Properties predicted by machine learning for real and hypothetical materials:

With ML-r2SCAN with HSE06 band edges, we obtain for Bi on O's site in MgZnO2 in P3m1 (remark: further charges may be stable) a (+/0) level relative to the valence band maximum of 2.1 eV. Calculations on In replacing Cd in CdCu2GeS2Se2 in Fmm2, No. 42 with ML-DD-RSH-CAM (remark: further charges may be stable) yield a (+/0) level relative to the valence band maximum of 1.6 eV. With ML-DD-RSH-CAM, we obtain for Se replacing P in P5Y in P2_1/m, No. 11 (remark: further charges may be stable) a (+/0) level relative to the valence band maximum of 0.6 eV. Calculations on a native O interstitial in O9TlV3 in C2/c, No. 15 with ML-r2SCAN with HSE06 band edges (remark: further charges may be stable) yield a (+/0) level relative to the valence band maximum of 1.7 eV. Calculations on Br replacing Se in BaSe2 in C2/c, No. 15 with ML-DD-RSH-CAM (remark: further charges may be stable) yield a (+/0) level relative to the valence band maximum of 1.1 eV. Calculations on Cr replacing Zn in ordered Cd0.8Zn0.2S in R3m, No. 160 with ML-r2SCAN with HSE06 band edges (remark: further charges may be stable) yield a (+/0) level relative to the valence band maximum of 0.9 eV. Calculations on an In antisite on the P site in InP in F-43m, No. 216 with ML-r2SCAN with HSE06 band edges (remark: further charges may be stable) yield a (+/0) level relative to the valence band maximum of 0.6 eV. With ML-r2SCAN with HSE06 band edges, we obtain for H at an interstitial site in Li6O33W10 in P-1, No. 2 (remark: further charges may be stable) a (+/0) level relative to the valence band maximum of 3.3 eV.